Neural-network predictions for real and hypothetical materials

We ran ML-DFT-r2SCAN on a single Nb ↔ Ta site swap in TaNbAs2 (tantalum niobium arsenide) (space group Imm2, #44) (charge: 0) and found that its energy required to interchange two atoms on nearby lattice sites is 0.29 eV. When Tl2Cu2GeTe4 (space group Fmm2) is calculated with ML-DFT-HSE06, the predicted band gap is 0.49 eV. We ran ML-r²SCAN+rVV10 on a dilute Ga impurity in Bi (space group R-3m, #166) and found that its enthalpy of solution from the pure element is 0.59 eV. When Ti6CO2N3 (space group C2/m, #12) is calculated with ML-DFT-PBEsol, the rigidity modulus is 165 GPa.